Estimates, from a fitted model

# ML-estimated band gap [electronvolts]; ML-estimated formation enthalpy [eV/atom]; ML-estimated bulk modulus [GPa]; ML-estimated static dielectric constant ε(0)
MnZnOs₃O₈ (space group No. 186) = 0.73 -1.34 190 16.3
K₂WCl₆ (potassium hexachlorotungstate(IV)) = 1.8 -1.63 17 6.5
Sn0.25Ge0.75Sb2As4 = 0.63 -0.03 45 61
Ca₃V₄B₄O₁₉ = 3.0 -2.77 80 10.5
SrAl2GeTe6 = 1.0 -0.72 26 15.5
Bi₂Te₁.₃₂Se₁.₆₈ = 0.25 -0.23 41 90
EuYGa₂FeSe₇ = 1.4 -1.23 47 13.6
PbTe₀.₉₇As₀.₀₃ = 0.29 -0.35 41 396
NaLiCrO₄ = 2.5 -2.03 41 6.7
InAs₀.₉₂N₀.₀₈ = 0.33 -0.24 63 15.3
Zn₀.₆₃Cu₀.₃₇Ga₂O₄ = 3.1 -2.03 180 10.4
Ga₁.₉₈Cu₀.₀₂Se₂.₉₅ = 2.1 -0.83 45 10.6
Li₄.₂F₁.₈Se₆O₂₄H₁₂ = 5.3 -1.20 29 6.4
P₀.₉₅Sb₀.₀₅ = 0.59 -0.01 27 14.3
Cs₂Bi₈Se₁₂.₉₉S₀.₀₁ = 0.45 -0.47 31 64
Ca₃GeH₈N₆ = 3.8 -0.61 50 10.4
Cu₂Nb₄O₁₁ = 1.9 -2.43 120 25.9
CsSrBiSe₃ = 1.2 -1.27 26 21.5
K₂PbCl₆ (potassium hexachloroplumbate) = 3.0 -1.51 13 8.5
CsPbBr₀.₁₂Cl₂.₈₈ = 3.0 -1.66 20 25.2
BiV4S8 = 0.26 -0.94 72 24.4
Zr₀.₉₃Y₀.₀₇O₁.₉₂₅ = 5.3 -3.81 190 29.2
SrCl₁.₈Br₀.₂ = 7.2 -2.85 36 7.6
AgGaS₀.₁₂Se₁.₈₈ = 1.8 -0.52 53 9.9